Estimates, from a fitted model

For each compound: ML-estimated thermionic work function [eV]; ML-estimated volume per atom [Å³]
Ti3Si is 3.86 15.87
Rh0.603Ni0.067Se2 is 5.17 19.64
La0.9Dy0.1B6.09 (No. 221) is 2.91 10.23
CaMg (No. 221) is 3.08 32.0
PrO6 (No. 221) is 5.46 15.00
Cs2AgBiBr5.5I0.5 is 4.98 36.8
CsSn3 is 3.03 38.8
C2Li2Te is 4.22 16.45
TiAl5.1765P0.9135 is 4.38 16.01
Rb9Al14Sb9As8 is 3.28 29.4
Al3Te2Se2 is 5.10 28.8
Cd3Te2Br2 is 5.16 31.4
YPdSF is 4.45 16.41
Yb3Mo3Pt is 2.96 21.1
GeCuO2 is 5.64 12.81
P63/mmc MoYb is 3.14 21.9
Mg2N is 3.66 14.32
SmAu2ClO4 is 5.77 15.57
PbBi0.3Sb1.7Te4 (No. 166) is 5.05 32.3
Nd0.05La0.95B6.09 is 2.81 10.26
La0.7Sr0.3B6 is 2.51 10.29
ZrS1.1Se0.9 is 5.31 23.8
Nb0.3664Ta0.5496B2 is 4.60 8.83
Ca3AgO is 2.85 23.3
SnC3F9 (No. 86) is 5.65 14.53
EuLa6 is 3.06 39.7
ZnNi2O4 is 5.89 9.91
AlPtI7 is 5.33 38.9
P21/c LiScC2O6 is 5.19 10.16
Yb5Ga4 (No. 62) is 3.00 25.3
NbAl2 (No. 164) is 4.44 16.18
TlBi0.5Sb0.5Te2 is 4.75 33.3